Properties predicted by machine learning for real and hypothetical materials.

Crystal & Symmetry & Method & ε2 at 0.75 eV excluding the intraband (Drude) term \\
\hline
Sc6Cu5Ag & #65 & ML-DFT-r2SCAN & 26.3 \\
Y2Sc2V6Cu8AsPd3 & P1 & ML-DFT-r2SCAN & 50.4 \\
La2NiMn3Sb4 & #115 & ML-DFT-r2SCAN & 26.6 \\
Ca4Zn3InSiN4 & P3 & ML-DFT-r2SCAN & 6.5 \\
Y5Mg4AlNi3Sn & #119 & ML-DFT-r2SCAN & 45.2 \\
GaPtGe2 & #11 & ML-DFT-r2SCAN & 34.7 \\
CaMn6P4 & #187 & ML-DFT-r2SCAN & 36.2 \\
Mg3Pt6HgGa2 & P6422 & ML-DFT-r2SCAN & 52 \\
La2NiSi & #11 & ML-DFT-r2SCAN & 36.9 \\
Cr3SbO8 & R-3m & ML-DFT-r2SCAN & 5.9 \\
Sr8GeAs3S3 & #166 & ML-r²SCAN+rVV10 & 2.87 \\
ScTeSn & #11 & ML-DFT-r2SCAN & 15.9 \\
Ba2Na3NiGe4 & #123 & ML-DFT-r2SCAN & 23.9 \\
ScYb2Ru & #44 & ML-DFT-r2SCAN & 48.3 \\
Hf3Al4Zn4PPt3O & #160 & ML-DFT-r2SCAN & 26.5 \\
Ta6NbMo2 & C2/m & ML-DFT-r2SCAN & 49.5 \\
MnFe2Pd6Pt3 & #25 & ML-DFT-r2SCAN & 55 \\
Pd5V7 & #10 & ML-DFT-r2SCAN & 65 \\
Ga2VIr9 & #123 & ML-DFT-r2SCAN & 55 \\
MgGa7RePd & I4/mmm & ML-DFT-r2SCAN & 48.1 \\
Sr5Zn2In & #140 & ML-DFT-r2SCAN & 41.0 \\
La2Zn2In & #127 & ML-DFT-r2SCAN & 46.0 \\
La2Au3Ge & #25 & ML-DFT-r2SCAN & 41.0 \\
Y2Lu6Te3Se & R-3m & ML-r²SCAN+rVV10 & 31.8 \\
TiRh4Sn & #216 & ML-DFT-r2SCAN & 65 \\
HgCu3Sb2 & #12 & ML-r²SCAN+rVV10 & 40.7 \\
Y2AlGaIr2 & #139 & ML-DFT-r2SCAN & 30.4 \\
Bi2SbTe5 & #166 & ML-r²SCAN+rVV10 & 18.0 \\
La7Pr2CuRh37 & #191 & ML-DFT-r2SCAN & 76 \\
Pd4MgAg5 & #123 & ML-DFT-r2SCAN & 20.8 \\
Be4Zn3Pb & #166 & ML-DFT-r2SCAN & 48.2 \\
BaPd6As4 & P-6m2 & ML-DFT-r2SCAN & 54 \\